Estimates, from a fitted model

compound | ML-estimated formation enthalpy [eV/atom]
CoIO = -0.84
ordered Ba0.5Sr0.5CO3 = -2.53
GeBiSeI3 = -0.37
PdS2Cl6 = -0.43
FCl = -0.50
SP6 = -0.10
AgBr0.05N0.95O3 = -0.23
Au2SeCl10 = -0.36
silver potassium selenide (Ag4KSe4) = -0.35
silver beryllium oxide (Ag2BeO2) = -1.23
iron neodymium oxide (Fe2.95Nd0.05O4) = -1.69
NbBe2Te2O9 = -2.13
HgBi3Br11 = -0.68
MnSn = -0.09
CuSnB2O6 = -2.09
BrCl5 (Cmc21) = -0.13
Au2Se = -0.01
AsNO3 = -0.80
In3LaSb2P2 = -0.53
cesium lithium beryllium chloride (Cs3Li2BeCl7) = -2.16
copper telluride (Cu5Te3) = -0.15
Be2Ca3H12O12 = -1.90
gallium silicide (Ga5Si) (C2/m) = 0.00
AuSF = -0.60